A fitted model's guesses for materials that may not exist (not first-principles results):

amorphous La0.8Nb0.2O1.7 on monolayer MoS2 by ML-r²SCAN with hybrid band edges (remark: a learned potential made the glass; this method failed a lab check) => electron barrier 3.44 eV